# Neural-network predictions for possibly hypothetical materials

[ML-r²SCAN] P in Rh at 550 K: free energy of segregation to grain boundaries = -1.49 eV